formula & symmetry & functional & result \\
\hline
Cd$_7$Mg$_8$BaO$_{16}$ & P$\bar{1}$ & ML-hybrid DFT (HSE06) & estimated E$_g$ 3.0 eV \\
Mo$_2$LaSi$_2$H & P4/mmm & ML-DFT (r2SCAN) & electron-phonon resistivity at 300 K 39 uOhm cm \\
IrCu$_2$P & Cmcm & ML-DFT (r2SCAN) & modulus of elasticity in shear 53 GPa \\
TiHf$_2$N$_4$ & R$\bar{3}$m & ML-DFT (r2SCAN) & estimated E$_g$ 0.7 eV \\